Approximate values from a learned model for possibly hypothetical materials (not first-principles results).

crystal & space group & system & functional & remark & result \\
\hline
Ag2CdO4 & I4_1/a & Li_i & ML-HSE06 & further charges may be stable & transition level above valence band (+1/0) 2.05 eV \\
Zn4AsS2Br & I-4 & (1 0 1)-oriented surface & ML-r²SCAN & - & surface energy 0.46 J/m2 \\
Ag2MgTiS4 & Pmn21 & (120) surface, from the bulk band edges & ML-HSE06 & - & ionization potential 6.56 eV \\
MgAlAg3 & P1 & - & ML-PBEsol + SOC & - & resistivity at 300 K 9.1 μΩ cm \\
Ni3Ge(100) deposited on InSe(0001) [P6_3/mmc] & - & - & ML-r2SCAN+rVV10 with HSE06 band edges & this method failed a lab check & electron barrier 0.31 eV \\
β-Al0.5Ga1.5O3/β-Al1.5In0.5O3 on β-AlIn0.5Ga0.5O3(001) & - & - & an ML model of a dielectric-dependent hybrid + SOC & this method failed a lab check & electron barrier from the first layer into the second 0.47 eV \\
CaSrCr2B8 & Pmc2_1 & - & ML-r²SCAN & - & plasma frequency 0.84 eV \\
V6Si5(010) deposited on As2S3(010) & - & - & ML-r2SCAN+rVV10 with HSE06 band edges & this method failed a lab check & electron barrier 1.51 eV \\
monolayer WSSe (S side down) on NbSe2 & - & - & ML-r2SCAN+rVV10 & - & unrelaxed work of separation 0.30 J/m² \\
BiPSe & Pnma & - & ML-PBEsol & - & shear modulus 19.3 GPa \\
Hf3SiO8 & I-42m & H_i, in the growth regime where the defect forms most readily & ML-r2SCAN with HSE06 band edges & further charges may be stable & formation energy with Fermi level in mid gap 1.42 eV \\
HfO2 & P42/mnm & (100) surface, from the bulk band edges & ML-HSE06 & - & ionization potential 8.95 eV \\
ZnIn2Te4 & I-42m & (103) surface & ML-r2SCAN+rVV10 & - & ionization potential 5.48 eV \\
SiRu on a-ZrO2 & - & - & ML-r²SCAN & a learned potential made the glass; this method failed a lab check & effective work function 4.14 eV \\
Ni2CrSe4 & Imma & (0 1 1)-oriented surface & ML-r²SCAN & - & surface energy 0.57 J/m2 \\
SrNi3Au2 & P6/mmm & - & ML-PBEsol & - & shear modulus 53 GPa \\
RbLiTlSb & R3m & - & ML-r2SCAN+rVV10 & - & hole mass 0.50 m_e \\
tetragonal PbTiO3(210)/TiB2(0001) junction & - & - & ML-r2SCAN+rVV10 & this method failed a lab check & work of separation 3.47 J/m² \\
Ti2GaC(0001)/Pt(100) junction & - & - & ML-r2SCAN+rVV10 & this method failed a lab check & work of separation 6.67 J/m² \\
CdSiAs2 & I-42d & cadmium interstitial migration, ion charge: 2, path: the easiest & ML-r2SCAN on a learned potential's paths & - & migration barrier 0.20 eV \\
Pt3Al on amorphous ZrO2 & - & - & ML-r²SCAN & a learned potential made the glass; this method failed a lab check & effective work function 4.77 eV \\
PtSe2(0001)/Ni2Si(101) junction & - & - & ML-r2SCAN+rVV10 & this method failed a lab check & work of separation 1.40 J/m² \\
Ag2BaSnSe4(100)/CdTe(100) heterojunction & - & - & ML-r2SCAN+rVV10 with HSE06 band edges & - & valence offset (film less substrate) 0.81 eV \\
Sc2SnSe4 & Fd-3m & V_Sc & ML-r2SCAN with HSE06 band edges & further charges may be stable & transition level above valence band (0/-1) 0.02 eV \\